Values estimated by a neural network for known or invented materials (not calculations):

With ML-r2SCAN+rVV10 shifted to the HSE06 gap, we obtain for Ca2Sr4I3Cl3F6 (P4mm) an Abbe number of 37.
Calculations on ScLa3Li2Rb2O8 (P2_1) with ML-r2SCAN shifted to the HSE06 gap yield an Abbe number of 38.
With ML-r2SCAN shifted to the HSE06 gap, we obtain for Nd2SiSe2O5 (P-1) an Abbe number of 11.
With ML-r2SCAN shifted to the HSE06 gap, we obtain for MgTl2O4 (Imma) an Abbe number of 11.
With ML-r2SCAN shifted to the HSE06 gap, we obtain for Mo4W2Na6O21 (P-1) an Abbe number of 29.
With ML-r2SCAN shifted to the HSE06 gap, we obtain for AgYF4 (Cm) an Abbe number of 66.
With ML-r2SCAN shifted to the HSE06 gap, we obtain for SrRa2As2O6 (P6_3/mmc) an Abbe number of 33.
With ML-r2SCAN+U shifted to the HSE06 gap, we obtain for TiCaO3 (R-3) an Abbe number of 30.
Calculations on V2LuTlO8 (C2/m) with ML-r2SCAN shifted to the HSE06 gap yield an Abbe number of 22.
With ML-r2SCAN shifted to the HSE06 gap, we obtain for CaGa2GeO6 (C2/c) an Abbe number of 42.
With ML-r2SCAN shifted to the HSE06 gap, we obtain for TbRbP4O12 (P2_1/c) an Abbe number of 80.
Calculations on KIO8P2 (P2_1/c) with ML-r2SCAN+U shifted to the HSE06 gap yield an Abbe number of 29.
With ML-r2SCAN+rVV10 shifted to the HSE06 gap, we obtain for C15H10BrFO2Mo (P-1) an Abbe number of 11.
With ML-r2SCAN+rVV10 shifted to the HSE06 gap, we obtain for ZrHfH36O10F18 (P1) an Abbe number of 91.
Calculations on Ta3SrO7N (Cm) with ML-r2SCAN shifted to the HSE06 gap yield an Abbe number of 20.
Calculations on InLa5Se8 (I-4) with ML-r2SCAN+rVV10 shifted to the HSE06 gap yield an Abbe number of 8.
With ML-r2SCAN shifted to the HSE06 gap, we obtain for Ti15Pb8GeO48 (Cm) an Abbe number of 15.
Calculations on MgLi2SiO4 (P3_121) with ML-r2SCAN shifted to the HSE06 gap yield an Abbe number of 72.
With ML-r2SCAN+U shifted to the HSE06 gap, we obtain for CrErF6 (Fm-3m) an Abbe number of 74.
With ML-r2SCAN shifted to the HSE06 gap, we obtain for CeCs3F7 (Cm) an Abbe number of 47.
Calculations on Gd5H5Br6Cl4 (F-43m) with ML-r2SCAN+rVV10 shifted to the HSE06 gap yield an Abbe number of 31.
Calculations on Cd2SiS4 (I-42m) with ML-r2SCAN shifted to the HSE06 gap yield an Abbe number of 19.
Calculations on Na3Sr14As9Ir3O44 (I-42d) with ML-r2SCAN shifted to the HSE06 gap yield an Abbe number of 21.
Calculations on Lu2Si2O7 (P-3) with ML-r2SCAN shifted to the HSE06 gap yield an Abbe number of 68.
With ML-r2SCAN+rVV10 shifted to the HSE06 gap, we obtain for PuLiCs2I6 (Cm) an Abbe number of 27.
With ML-r2SCAN+U shifted to the HSE06 gap, we obtain for Pd2NiNa2O6 (C2/m) an Abbe number of 9.
Calculations on Mg3BaLiK2CsF12 (Cmcm) with ML-r2SCAN+rVV10 shifted to the HSE06 gap yield an Abbe number of 107.
Calculations on KGa3Ag2Cl8F4 (P-1) with ML-r2SCAN+rVV10 shifted to the HSE06 gap yield an Abbe number of 47.
With ML-r2SCAN+rVV10 shifted to the HSE06 gap, we obtain for C17H17ClBr2O3 (P-1) an Abbe number of 25.
With ML-r2SCAN+rVV10 shifted to the HSE06 gap, we obtain for CsHC4O4Cl6 (C2/c) an Abbe number of 46.
Calculations on Al22Ca7O40 (Cm) with ML-r2SCAN shifted to the HSE06 gap yield an Abbe number of 66.
Calculations on BiRb2Br5 (Pnma) with ML-r2SCAN shifted to the HSE06 gap + SOC yield an Abbe number of 9.